Output of a DFT surrogate for materials that may not exist

We ran ML-r²SCAN+rVV10 on the RbInC2O4(100) surface (P-1) and found that its ionisation energy is 5.09 eV.

When the Al3F11(11-2) surface (C2/c) is calculated with ML-DFT (r2SCAN), the ionisation energy is 10.06 eV.

When the H34C15N15O2(10-1) surface (P-1) is calculated with ML-DFT (r2SCAN), the ionisation energy is 5.05 eV.

When the BiSb3Te6(011) surface (Pm) is calculated with ML-r²SCAN+rVV10, the ionisation energy is 5.00 eV.

We ran ML-DFT (r2SCAN) on the Ge3CO4(110) surface (C2/c) and found that its ionisation energy is 6.23 eV.

We ran ML-DFT (r2SCAN) on the W15O50As2(0001) surface (R-3) and found that its ionisation energy is 8.97 eV.

We ran ML-DFT (r2SCAN) on the (110) surface of LiScIrP (F-43m) and found that its ionisation energy is 3.02 eV.

We ran ML-DFT (r2SCAN) on the (011) surface of Mg3GaN3 (P2/m) and found that its ionisation energy is 3.93 eV.

We ran ML-r²SCAN+rVV10 on the NaCl-type BaPo(100) surface and found that its ionisation energy is 4.40 eV.

We ran ML-DFT (r2SCAN) on the AlGeSbO6(110) surface (P42nm) and found that its ionisation energy is 7.80 eV.

We ran ML-r²SCAN+rVV10 on the WLiTlO4(110) surface (F-43m) and found that its ionisation energy is 6.84 eV.

We ran ML-r²SCAN+rVV10 on the Nb2BaO6(110) surface (P42/mnm) and found that its ionisation energy is 6.20 eV.